Machine-learning estimates, not calculations

1. A-La2O3, (Fe_La–S_O) defect complex: estimated HSE06 E_bind (neutral pair from neutral constituents, energy cost of separating the pair) 1.13 eV
2. beta-Si3N4, (Be_Si–V_Si) defect complex: ML-HSE06 E_bind ((Be_Si–V_Si)′′′′′′ from Be_Si′′ + V_Si′′′′, energy cost of separating the pair) -2.83 eV
3. BN (space group F-43m), In on B's site next to interstitial Co: ML-predicted HSE06 E_bind (E_F at midgap, energy cost of separating the pair) 0.16 eV
4. tetragonal rutile SnO2, (F_O–Ge_Sn) defect complex: ML-estimated HSE06 E_bind ((F_O–Ge_Sn)^{•} from F_O^{•} + Ge_Sn^{×}, energy cost of separating the pair) 0.16 eV
5. baddeleyite-type HfO2, (P_Hf–H_i) defect complex: surrogate HSE06 E_bind ((P_Hf–H_i)′′′′ from P_Hf′′′ + H_i′, energy cost of separating the pair) 0.53 eV
6. alpha-Al2O3, (Ga_O–K_i) defect complex: ML-estimated HSE06 (remark: shallow levels aren't counted) charge-state transition level (4+/2+) referenced to the VBM 2.44 eV
7. cubic In2O3, (Mo_In–In_i) defect complex: ML-estimated HSE06 E_bind ((Mo_In–In_i)^{•••} from Mo_In^{•} + In_i^{••}, energy cost of separating the pair) -0.12 eV
8. cuprite Cu2O, B on Cu's site next to a vacancy of O: estimated HSE06 (remark: shallow levels aren't counted) charge-state transition level (1+/0) referenced to the VBM 1.28 eV